Predictions of a model fitted to DFT.

Calculations on a pair of Ge_Ru and Ru_Ge antisite defects in La7Ru2Ge2 [Pmna] (charge: 0) with ML-DFT (r2SCAN) yield an energy cost of swapping two nearby atoms of 0.76 eV.
Calculations on S and Ni on each other's sites in YCuNiS4 [Pc] (charge: 0) with ML-r2SCAN+rVV10 yield an energy cost of swapping two nearby atoms of 2.22 eV.
Calculations on a pair of Rh_Ca and Ca_Rh antisite defects in Ca3RhGe3 [Cmcm] (charge: 0) with ML-DFT (r2SCAN) yield an energy cost of swapping two nearby atoms of 2.81 eV.
Calculations on a pair of Y_Ti and Ti_Y antisite defects in Y2TiS5 [Pnma] (charge: 0) with ML-DFT (r2SCAN) yield an energy cost of swapping two nearby atoms of 2.30 eV.
Calculations on a pair of K_Ba and Ba_K antisite defects in KBa2AsO [Pnma] (charge: 0) with ML-DFT (r2SCAN) yield an energy cost of swapping two nearby atoms of 0.66 eV.
With ML-DFT (r2SCAN), we obtain for a pair of La_Ca and Ca_La antisite defects in ordered Sr0.5Ca0.5La [P4mm] (charge: 0) an energy cost of swapping two nearby atoms of -0.12 eV.
Calculations on a pair of Te_In and In_Te antisite defects in In2FeTe2PdO12 [P42nm] (charge: 0) with ML-DFT (r2SCAN) yield an energy cost of swapping two nearby atoms of 0.85 eV.
Calculations on a pair of Cu_Te and Te_Cu antisite defects in Cu2VTe2 [R-3m] (charge: 0) with ML-r2SCAN+rVV10 yield an energy cost of swapping two nearby atoms of 3.42 eV.